Estimates for ideal, clean interfaces

At the estimated r2SCAN+rVV10 level, the CoGe(100)/FeGa3(101) interface (remark: this method failed a lab check: work of separation) shows a work of separation of 3.07 J/m².

According to estimated r2SCAN+rVV10, the Pt2Si(112)/Ru(10-11) interface has a work of separation of 4.11 J/m².

According to estimated r2SCAN+rVV10, the BaZnOS(110)/InGaSb2(100) [zincblende (110)] interface has a work of separation of 0.88 J/m².

At the estimated r2SCAN+rVV10 level, the RuO2(101)/Ti2C(111) interface shows a work of separation of 6.46 J/m².